{"formula": "BaAg2S2", "sg": "P-3m1", "case": "(01-12) surface", "xc": "ML-r²SCAN+rVV10", "ionization potential (IP) [eV]": 4.4}
{"formula": "(11-26)-oriented Sc14AgNa6As7S14 surface", "sg": "R-3, no. 148", "xc": "ML-r²SCAN+rVV10", "ionization potential (IP) [eV]": 4.5}
{"formula": "TiIr3 on α-Ga2O3(11-20)", "xc": "ML-r²SCAN with HSE06 band edges", "remark": "this method failed a lab check", "electron injection barrier [eV]": 0.9}
{"formula": "CaS", "sg": "Fm-3m", "case": "S vacancy", "xc": "ML-r²SCAN with HSE06 band edges", "remark": "further charges may be stable", "transition level ε(+1/0) measured from the VBM [eV]": 2.7}
{"formula": "Li2O(111) [Fm-3m] with a HfO2(110) [Fm-3m] overlayer", "xc": "ML-r²SCAN+rVV10 with HSE06 band edges", "valence band offset ΔE_v (positive if lower in Li2O) [eV]": 0.3}
{"formula": "a-Ge13As34Se53 (at.%)", "xc": "ML-r²SCAN+rVV10", "remark": "a learned potential made the glass", "volumetric mass density [g/cm³]": 4.4}
{"formula": "RhLiSe2", "sg": "P-3m1, no. 164", "case": "neutral missing Li atom (v(Li)), in the lithium-rich limit", "xc": "ML-r²SCAN+rVV10", "formation enthalpy [eV]": 2.1}
{"formula": "ReN2F", "sg": "Pbcm, no. 57", "xc": "ML-r²SCAN+rVV10", "bulk modulus K [GPa]": 59}
{"formula": "a-Si12Se88 (at.%)", "xc": "ML-r²SCAN+D3", "remark": "a learned potential made the glass", "predicted electronic gap not counting tail states [eV]": 1.8}
{"formula": "NbY3Ca3Si2O14", "sg": "P321, no. 150", "xc": "ML-DFT-r2SCAN", "effective mass of holes [m0]": 6}
{"formula": "ZnSiN2", "sg": "Pna21", "case": "Al on Si's site", "xc": "ML-DFT-HSE06", "remark": "further charges may be stable", "transition level ε(0/-1) measured from the VBM [eV]": 0.5}
{"formula": "amorphous SiO2–HfO2 dielectric stack incorporating a layer of Ba–Sc–O with cation fractions of 75% Ba and 25% Sc", "xc": "ML-DFT-r2SCAN", "remark": "a learned potential made the glass; this method failed a lab check; the HfO2 is largely crystalline", "ΔVt [V]": -1.13}
{"formula": "In in the Mo matrix (T = 600 K)", "xc": "ML-DFT-r2SCAN", "ΔG_seg (bulk → GB) [eV]": -0.9}
{"formula": "AlIn3P4", "sg": "P-43m, no. 215", "case": "C atom occupying a P lattice site (C(P)), at the chemical potential limit most favorable to the defect", "xc": "ML-r²SCAN with HSE06 band edges", "remark": "further charges may be stable", "defect formation enthalpy with the Fermi energy at midgap [eV]": 2.0}
{"formula": "Pd4AgTe", "sg": "P21/m", "xc": "ML-r²SCAN+rVV10", "bulk modulus K [GPa]": 143}
{"formula": "BaCaTe2", "sg": "P-3m1", "case": "Bi on Te's site", "xc": "ML-r²SCAN with HSE06 band edges", "remark": "further charges may be stable", "transition level ε(0/-1) measured from the VBM [eV]": 0.9}
{"formula": "MnTeAsO6", "sg": "P-31c, no. 163", "xc": "ML-DFT-r2SCAN", "predicted bandgap [eV]": 0.0}
{"formula": "TiSi2N4", "sg": "P2_1/c, no. 14", "xc": "ML-DFT-HSE06", "predicted bandgap [eV]": 3.3}
{"formula": "CdCa4S5", "sg": "R3m, no. 160", "xc": "ML-DFT-r2SCAN", "ε_elec from r2SCAN": 3.8}
{"formula": "a-(MgO)0.702(Bi2O3)0.19(SiO2)0.107", "xc": "ML-DFT-r2SCAN", "remark": "a learned potential made the glass", "form. energy [eV/atom]": -2.3}
{"formula": "MgZrZn4", "sg": "F-43m", "case": "(110) surface", "xc": "ML-DFT-r2SCAN", "γ_surf [J/m^2]": 1.4}
{"formula": "a-Si0.54Y0.43Ti0.03O1.233N0.368", "xc": "ML-DFT-r2SCAN", "remark": "a learned potential made the glass", "form. energy [eV/atom]": -2.9}
{"formula": "Sn2PdSr2S8", "sg": "C2/m, no. 12", "xc": "ML-GW (G0W0 from r²SCAN)", "predicted bandgap [eV]": 2.0}
{"formula": "Ca2SiO4", "sg": "P2_1/c, no. 14", "case": "N atom occupying an O lattice site (N(O))", "xc": "ML-DFT-HSE06", "remark": "further charges may be stable", "transition level ε(0/-1) measured from the VBM [eV]": 2.6}